Estimated by a model fitted to DFT

cubic Laves phase ZrW2 (100) on top of orthorhombic Ag2O3 (010) | ML-predicted r2SCAN+rVV10 (remark: this method failed a lab check: work of separation) | work of separation 9.95 J/m²
Im-3m Fe(110) on Pnnm Bi2O2S(021) | ML-predicted r2SCAN+rVV10 (remark: this method failed a lab check: work of separation) | work of separation 1.67 J/m²
cubic YbHg (110) on top of body-centered tetragonal In (001) | ML-predicted r2SCAN+rVV10 | work of separation 1.6 J/m²
hexagonal Nb3S4 (10-10) on top of hexagonal WN (10-12) | ML-predicted r2SCAN+rVV10 | work of separation 2.39 J/m²
P4/nmm AgLaOS(001) on Pm-3m CsPbF3(110) | ML-predicted r2SCAN+rVV10 | work of separation 0.55 J/m²
L21 Co2MnSn (111) on top of cubic GaN (111)A | ML-predicted r2SCAN+rVV10 (remark: this method failed a lab check: work of separation) | work of separation 3.77 J/m²
Pm-3m LaMg(110) on I-43d Y2C3(110) | ML-predicted r2SCAN+rVV10 | work of separation 2.05 J/m²
CsCl-type TmTl (111) on top of hexagonal TaB2 (10-11) | ML-predicted r2SCAN+rVV10 | work of separation 2.35 J/m²